Estimates, from a fitted model

For each compound: ML-estimated shear modulus [GPa]; ML-estimated formation enthalpy [eV/atom]; ML-estimated average atomic volume [Å³/atom]; ML-estimated Debye temperature [K]
Hf2Cd6Si5 is 47.4 -0.19 19.17 291
Ni4Sb7.55Sn4.45 is 40.8 -0.23 22.8 246
Al0.01Cu2Ge0.99Se3 is 23.9 -0.30 21.7 250
Eu0.02Tb0.98 is 22.0 -0.06 32.3 171
Rb7ZnPd3F21 is 12.8 -2.3 16.56 217
Fe0.96Ni0.04 is 75 0.02 11.80 453
FeB2F8 is 21.5 -2.9 11.64 382
Ru0.96Ir0.04 is 189 0.01 13.63 535
CeGaSb2 is 33.6 -0.78 27.3 228
Yb0.8Lu0.2Y2BrO4 [P4/mmm] is 46.5 -3.6 16.08 349
V0.92Hf0.08 is 42.3 -0.05 14.54 339
InTe2Au is 16.4 -0.25 31.6 155
ScMg2 is 28.0 -0.10 23.2 392
La3AlCuSb4Se13 is 19.4 -1.0 26.6 201
TbSeBrO3 is 19.4 -2.2 19.32 231
Fe2.925Ca0.081Cs0.069Al1.9Sn0.2Si2.8O12 is 91 -2.7 9.79 682
La4GaHO8 is 47.4 -3.2 14.67 366
HfCo0.75Ni0.25 is 54 -0.48 15.90 285
Hf6Sn5 is 64 -0.54 21.5 270
Mg0.63Sb0.37O2 is 81 -2.0 10.77 586
Ti3Si0.43Ge0.57C2 is 133 -0.9 12.15 729
Ca9Al7VW2O26 is 53 -3.2 13.35 528
Ba7Sb10Br8O18 is 18.0 -2.1 22.2 202
MoIrV is 112 -0.29 14.44 385
Rb0.06Cs0.94Br is 8.3 -2.1 40.2 145
Yb6Mn8SeO25 is 73 -2.6 11.33 450
AsPdCu2 is 29.9 -0.21 13.76 227
Nb2V2Fe2Te2O17 is 35.6 -2.1 13.74 363
MnCd2B [Fm-3m] is 45.2 -0.02 15.04 288
InFeRh [Fm-3m] is 45.8 -0.23 15.73 264
CeAlTi3C is 61 -0.52 17.46 385
Ho2Zr2O7 is 92 -3.8 13.05 516